ZrPd4Au in Pmmm, No. 47 / ML-r2SCAN / reflectance at 650 nm 55 %
Ca2NiZn3Sn4 in P-4m2, No. 115 / ML-r2SCAN / electronic density of states at the Fermi level N(EF) 0.36 per eV per atom
MnNbAl2Pd2Pt16 in P42/nnm, No. 134 / ML-r2SCAN / spin polarisation of the current 3 %
B4ZnPN2 in P-6m2, No. 187 / ML-r2SCAN / visible light transmittance of a 10 nm film 64 %
Ce(111) on InTaO4(010) (wolframite structure) / ML-r2SCAN+rVV10 (remark: this method failed a lab check) / angle of contact 41 °
MnFe15B32 in Amm2, No. 38 / ML-r2SCAN / C66 216 GPa
ordered ZnTe0.5Se0.5 in I-42d, No. 122, tellurium-on-zinc antisite defect (Te_Zn) / ML-HSE06 (remark: further charges may be stable) / (0/1+) level's depth below the conduction band minimum 1.6 eV
La2OS in P4/nmm / ML-r2SCAN / reflectance at 633 nm 43 %
K2Cu3(CO3)3F2 in P63/mmc, No. 194 / ML-r2SCAN shifted to the HSE06 gap with spin–orbit coupling / birefringence at 589 nm 0.24
NdPtSn in F-43m, No. 216 / ML-r2SCAN / ρ0λ product 14 ×10⁻¹⁶ Ω m²
Ge2IrSe6 in C2/m, No. 12 / ML-r2SCAN+rVV10 / crystallographic density Dx 6.6 g/cm³
amorphous Ge18.3Nb16.2O42.6N22.9 / ML-r2SCAN with HSE06's shift (remark: a learned potential made the glass; this method failed a lab check) / optical constant n at 633 nm 2.22
Al2Te5 in Cmc21, No. 36 / ML-r2SCAN+rVV10 shifted to the HSE06 gap / E_onset (direct absorption, α = 1/μm) 1.7 eV
ZnMnAl2O6 in R3 / ML-r2SCAN+U / min(E_non-FM) − EFM 1 meV per magnetic atom
orthorhombic Ru2Ge3, germanium-site indium (In_Ge), in the growth environment that most promotes this defect / ML-r2SCAN with HSE06 band edges (remark: further charges may be stable) / formation energy at the VBM for charge state 0 0.8 eV
Rh3IrGa2 in P4/mmm, No. 123 / ML-r2SCAN / smallest eigenvalue of the unscreened plasma frequency tensor 3.8 eV
Co4AlSi in Pmc21, No. 26 / ML-r2SCAN / universal elastic anisotropy (AU) 0.4
film of tetragonal SrNb4O6(001) on trigonal HfTe2(0001), lattice match 2 / ML-r2SCAN+rVV10 / contact potential difference (CPD) -2.3 eV
Zr2Nb3Zn4Pt in I-4m2, No. 119 / ML-r2SCAN / ε″(633 nm) 25
Y4UGa2CoF in F-43m / ML-r2SCAN / C_abs/V of a small sphere in water (400–700 nm) 16 μm²/μm³
Zn2Pd3O8 in P213 / ML-r2SCAN / m_pol (holes) 6 m_0
AcHSe in P63/mmc / ML-r2SCAN shifted to the HSE06 gap / birefringence at 589 nm 0.04
Cs2TiGa2S2O13 in C2/c, No. 15 / ML-r2SCAN / refr. index 1.7
cubic double perovskite Ba2YIrO6 / ML-r2SCAN / min(E_non-FM) − EFM 13 meV per magnetic atom
CaVAl3 in Pnma, No. 62 / ML-r2SCAN / figure of merit ρλ along the optimal transport axis 25 ×10⁻¹⁶ Ω m²
La4Ti8As3S17 in Pbcm / ML-r2SCAN / reflectance at 550 nm 36 %
Y2NiRuC in P4/mmm, No. 123 / ML-r2SCAN / reflectance at 450 nm 45 %
Zr6As3PSe2 in P3m1 / ML-r2SCAN / bulk modulus of elasticity 121 GPa
Zn3CoNi2Au3 in P-62m, No. 189 / ML-r2SCAN / wavelength at the reflectance minimum 504 nm
YMgAl2 in I-42m / ML-r2SCAN / reflectance at 550 nm 57 %
Cs3Mn3Ga2Sn2F19 in Cc, No. 9 / ML-r2SCAN+U / logarithmic volume derivative of the magnetic moment 0.0
Cd5OS4 in I-4m2, No. 119, oxygen-site iodine (I_O), in the growth environment that most promotes this defect / ML-r2SCAN with HSE06 band edges (remark: further charges may be stable) / formation energy at the VBM for charge state -1 4.0 eV